ML-r²SCAN+D4 gives La6Nb2Ga4Pt (P-3) a formation energy of -0.50 eV/atom.
ML-DFT-r2SCAN predicts that Sr6Ga2NiIr2O16 (R-3m) has a formation energy of -2.20 eV/atom.